Estimated by a model fitted to DFT

crystal  space group  case  functional  remark  result
4H-SiC  P63mc  extra, interstitial N atom beside Be in place of one C atom  ML-estimated HSE06  -  defect-pair binding energy for Be_C(0) + N_i(+1) → Be_C–N_i(+1) 3.51 eV
cubic diamond (C)  -  one In atom in place of a host C atom immediately neighbouring a single Fe interstitial  ML-HSE06  -  binding energy (positive if they attract) (In_C(-1) + Fe_i(+1) → In_C–Fe_i(0)) 1.86 eV
wurtzite GaN  -  S on N's site next to interstitial Cr  ML-predicted HSE06  shallow levels aren't counted  +2/+1 ionization level above the VBM 2.04 eV
wurtzite AlN  -  first-neighbour pair formed by Zr at a site normally held by Al and a single Ag atom replacing Al  ML-predicted HSE06  shallow levels aren't counted  position of the 0/-1 level above the VBM 1.71 eV